These calculated values have been blurred a little, so none is exact.

Within approximate r2SCAN+rVV10 with HSE06 band edges, the VBM of LaOCl relative to InOCl for the InOCl/LaOCl vdW heterojunction (remark: this method failed a lab check: barrier for holes) comes to 1.01 eV.
For the E_rel (lowest found at r = 4.54 Å, q = 0, zero at the nearest pair) of Li at the Ga position adjacent to F at the N position (Li_Ga–F_N) in wurtzite gallium nitride (P63mc, No. 186), approximate DFT (r2SCAN) yields 1.52 eV.
With the approximate DFT (r2SCAN) functional, the GB segregation energy at the energetically preferred site for the Mo(W) alloy at 900 K works out to 0.0 eV.
Our approximate hybrid DFT (HSE06) estimate of the pair binding energy (neutral defects, energy cost of separating the pair) for Si at the Hf position adjacent to Sc at the Hf position (Si_Hf–Sc_Hf) in monoclinic hafnia is 1.03 eV.
Estimated segregation energy per defect for a Σ = 3 (112) boundary in copper with the atom at its spacious site removed (2-fold cell) (approximate LDA (VASP, on a learned potential's structure)): about 0.05 eV.
Within approximate DFT (r2SCAN), the E_rel (lowest found at r = 3.08 Å, q = +2, zero at the nearest pair) for Ti at the Al position adjacent to S at the N position (Ti_Al–S_N) in w-aluminum nitride comes to about 0.00 eV.
The approximate r2SCAN (VASP, relaxed) value of the ΔSBH for electrons for Sb for Si in plane 2 (site 3, with 1 Ti, 2 Ge and 2 Si as neighbours) at a contact of amorphous Ti0.62(Si,Ge)0.38 on Si0.5Ge0.5, sample 2 is about 0.09 eV.
System: In at the Hf position adjacent to Ba at the Hf position (In_Hf–Ba_Hf) in baddeleyite-type hafnia; functional: approximate PBE0; pair binding energy (Ba_Hf^2- + In_Hf^1- ⇌ (Ba_Hf–In_Hf)^3-, energy cost of separating the pair): about -0.23 eV.
The approximate r2SCAN (Ansatz, on VASP's structure) prediction for the ΔSBH for electrons of substitutional B on Si site 1 of plane 3, with 4 Si nearest neighbors, in wide sample 1 of an amorphous Ti0.50Si0.50 contact to Si is about 0.1 eV.
With approximate hybrid DFT (HSE06), the relative energy (Si site in the 2nd Si atomic layer vs. main interface site) for Si0.5Ge0.5 on (111) Si with P substitution for either Ge or Si at the interface (1.95×10¹⁴ atoms/cm²) (remark: the alloy is an ordered stand-in) is 0.0 eV.
The approximate hybrid DFT (HSE06) number for the ΔE (main interface site → interfacial interstitial site) of H_i at the In0.25Ga0.75N/GaN(0001) heterointerface (2.85×10¹⁴ atoms/cm²) is 0.03 eV.
Density functional theory with approximate DFT (r2SCAN) puts the GB segregation energy at the energetically preferred site for C in Pd at 900 K at -0.24 eV.
Modelling R-3c Ga2O3(0001) on P63mc CdS(0001)A with approximate r2SCAN+rVV10 with HSE06 band edges, one finds that the VBM of Ga2O3 relative to CdS is -0.91 eV.
The predicted pair binding energy (neutral defects, energy cost of separating the pair) for Zn at the Ga position adjacent to C at the N position (Zn_Ga–C_N) in wurtzite gallium nitride (P63mc, No. 186), using approximate hybrid DFT (HSE06), is about 0.88 eV.
The table lists the approximate hybrid DFT (HSE06) CBM of Si0.5Ge0.5 relative to Si for the interface of Si0.5Ge0.5 grown on (111) silicon (remark: the alloy is an ordered stand-in) as -0.04 eV.
Property: work of separation per unit area; system: the MgF2 (101) (P42/mnm)/MoSe2 (0001) (P63/mmc) interface; approximate r2SCAN+rVV10 value: about 0.65 J/m².
